Estimated by a model fitted to DFT

Task: estimate the surrogate HSE06 result for the 1NN complex of interstitial F with a vacancy left by a missing Ga atom in In0.5Ga0.5As, with In and Ga in alternate (001) planes (the real alloy is mostly random) (remark: shallow levels aren't counted).
Answer: transition level above valence band (-1/-2) 0.47 eV

Task: estimate the estimated HSE result for vanadium (V, which isn't a vacancy) on Si's site next to interstitial Li in 4H-SiC (P63mc) (remark: shallow levels aren't counted).
Answer: ε(+/2+) − E<sub>v</sub> 0.63 eV

Q: What does estimated HSE06 give for the Re_Al-Y_Al complex in wurtzite AlN (remark: shallow levels aren't counted)?
A: The thermodynamic 0/-1 level above the valence band is 4.51 eV.

Task: estimate the ML-estimated HSE06 result for the Cl_As-Te_As pair in zinc-blende GaAs (remark: shallow levels aren't counted).
Answer: ε(+3/+1) referenced to the valence band edge 0.62 eV

Q: What does ML-HSE06 give for interstitial F next to interstitial N in wurtzite GaN (remark: shallow levels aren't counted)?
A: The ε(+1/0) referenced to the valence band edge is 1.12 eV.

Task: estimate the surrogate HSE06 result for the Al_i-Co_i complex in α-Al2O3 (R-3c) (remark: shallow levels aren't counted).
Answer: position of the +2/+1 level above the VBM 6.4 eV

Task: estimate the estimated HSE06 result for Na at an interstitial site paired with S on the Si sublattice at nearest-neighbour distance in silicon (remark: shallow levels aren't counted).
Answer: (+1/0) level measured from the valence band maximum 1.04 eV

Task: estimate the estimated HSE06 result for the nearest-neighbour configuration of an interstitial Fe atom and C at a site normally held by O in monoclinic HfO2 (remark: shallow levels aren't counted).
Answer: transition level above valence band (0/-1) 3.57 eV

Q: What does ML-HSE06 give for Re on Hf's site next to W on Hf's site in zircon-type HfSiO4 (remark: shallow levels aren't counted)?
A: The ε(+3/+2) above the valence band maximum is 2.49 eV.

Q: What does surrogate HSE06 give for P on Si's site next to interstitial C in α-quartz SiO2 (remark: shallow levels aren't counted)?
A: The ε(+3/+2) referenced to the valence band edge is 1 eV.

Q: What does ML-predicted HSE06 give for a complex of a germanium vacancy and the germanium vacancy in α-quartz GeO2 (P3121) (remark: shallow levels aren't counted)?
A: The 0/-1 charge-state transition energy above the VBM is 3.47 eV.

Q: What does ML-predicted HSE06 give for Ge at a site normally held by In paired with the Be interstitial at nearest-neighbour distance in zinc-blende InP (F-43m) (remark: shallow levels aren't counted)?
A: The location of ε(+3/+1) above the valence band edge is 0.78 eV.

Q: What does surrogate HSE06 give for Cd on W's site next to O on Se's site in 2H-WSe2 (P63/mmc) (remark: shallow levels aren't counted)?
A: The location of ε(-1/-2) above the valence band edge is 0.73 eV.

Q: What does ML-HSE06 give for the Nb_Ga-K_i pair in beta-Ga2O3 (remark: shallow levels aren't counted)?
A: The thermodynamic charge transition level (+2/+1) from the valence band is 3.17 eV.

Task: estimate the ML-predicted HSE06 result for Mg replacing a Zn atom paired with interstitial N in zincite (ZnO) (remark: shallow levels aren't counted).
Answer: position of the +2/+1 level above the VBM 0.41 eV

Task: estimate the estimated HSE06 result for a Sc vacancy beside B replacing a Sc atom in cubic Sc2O3 (remark: shallow levels aren't counted).
Answer: thermodynamic charge transition level (+1/0) from the valence band 1.08 eV

Q: What does estimated HSE06 give for an extra N atom between lattice sites in the first coordination shell of the Fe_i defect in HfZrO4 (Pc) (an ordered alloy) (remark: shallow levels aren't counted)?
A: The transition level above valence band (+4/+3) is 1.49 eV.